Estimated by a model fitted to DFT

Task: estimate the ML-predicted HSE06 result for a nearest-neighbor pair of an extra, interstitial iron atom and tantalum replacing a carbon atom in 4H-SiC (P63mc) (remark: shallow levels aren't counted).
Answer: +2/+1 charge-state transition energy above the VBM 1.53 eV